Estimates, from a fitted model

Table. ML-estimated atomic volume [Å³].
Si6MoH8O3: 13.64
Sc11Ni4: 20.3
Ca5Ga2P6: 22.4
Pr0.75Nd0.25Ni2As2: 16.61
K2NaAs5H10O19: 12.21
Er2Ge2In: 21.8
SrZr2Ag: 26.6
Cs2IrBr6 [Fm-3m, cubic]: 33.5
NaBSO5: 11.34
Ti2CdH4IN5: 13.09
CsMgAs: 31.0
VSNF6: 14.59
BaH5C3SeO6: 11.51
ReH5Ru5NClO4: 11.26
Mn0.8Ga3B0.2H4N2Cl3: 16.67
CeTeClO4: 16.68
CoC4BrO4 [C2/c, monoclinic]: 18.74
H2Co2B12O21: 8.51
La4SeN2O2: 20.3
Rb3As3H5O: 21.6
BaKN: 26.8
CsMgBO3: 15.67
Al2TePd3: 16.93
Na2Cu3O(SeO4)3: 12.98
K2ZnO2: 17.80
TbZnFe5O10: 11.14
KCu2B3H2C3O: 11.97
Ca7Ge2O14PdSr: 13.27
NdMnAl2: 19.44
TbH3C3O6: 9.95
Rb5In6AuSe27: 30.3
TbY2BrO4: 16.83